ML-r²SCAN+U gives CsScVF6 (#74) a predicted band gap of 1.71 eV.

ML-HSE06 gives Ga(OH)Ir2·5H2O (#2) a predicted band gap of 3.59 eV.